Estimates from a network trained on simulations for possibly hypothetical materials.

Zr3Co8Ni (space group R3m) | ML-DFT-r2SCAN | estimated band gap with SOC 0.00 eV
Zn5O4 (space group I-4) | ML-DFT-HSE06 | estimated band gap with SOC 0.73 eV
AgAlSiS4 (space group I-4) | ML-DFT-HSE06 | estimated band gap with SOC 3.94 eV
PNbS4 (space group I41md) | ML-DFT-HSE06 | estimated band gap with SOC 1.21 eV
NaGaPd2Br6 (space group R3) | ML-DFT-HSE06 | estimated band gap with SOC 1.74 eV
Na2RuSnF8 (space group P-1) | ML-DFT-r2SCAN | estimated band gap with SOC 1.05 eV
Ga2Co6BiTe (space group C2/m) | ML-r2SCAN+rVV10 | estimated band gap with SOC 0.00 eV
C4F14Cl4As2Pb (space group P-1) | ML-DFT-HSE06 | estimated band gap with SOC 5.28 eV
Sc4SnPTe2 (space group P2/m) | ML-DFT-r2SCAN | estimated band gap with SOC 0.00 eV
Pt6GaSn (space group I-42m) | ML-DFT-r2SCAN | estimated band gap with SOC 0.00 eV
Re3N7 (space group Im-3m) | ML-DFT-HSE06 | estimated band gap with SOC 0.20 eV
Sc3SbSe2 (space group P-4m2) | ML-DFT-r2SCAN | estimated band gap with SOC 0.00 eV
Na6CdSn2 (space group C2/m) | ML-DFT-HSE06 | estimated band gap with SOC 0.06 eV
Rb3Tl3MnCl8 (space group R-3m) | ML-DFT-HSE06 | estimated band gap with SOC 4.35 eV
VSc2TeO8 (space group Cmmm) | ML-DFT-HSE06 | estimated band gap with SOC 2.72 eV
Nb2Te2S9Cl9 (space group P6/mcc) | ML-r2SCAN+rVV10 | estimated band gap with SOC 1.03 eV